Machine-learning estimates, not calculations

| compound | symmetry | system | method | remark | result |
|---|---|---|---|---|---|
| 4H-SiC | - | F_C-Li_i pair | ML-predicted HSE06 | - | pair binding energy at total charge +2 0.57 eV |
| monoclinic HfO2 | P21/c | C on Hf's site next to Si on O's site | surrogate HSE06 | - | binding energy for E_F pinned at mid-gap 4.62 eV |
| θ-Al2O3 | C2/m | Cd_Al-V_Al complex | ML-HSE06 | - | charge-neutral pair binding energy 0.77 eV |
| alpha-GaN | - | V_N-Be_i pair | ML-estimated HSE06 | shallow levels aren't counted | ε(+3/+1) referenced to the valence band edge 1.56 eV |
| baddeleyite (ZrO2) | - | Li interstitial adjacent to Sr substituting for Zr | ML-HSE06 | - | complex binding energy with E_F at the host's own trapped hole's level -0.01 eV |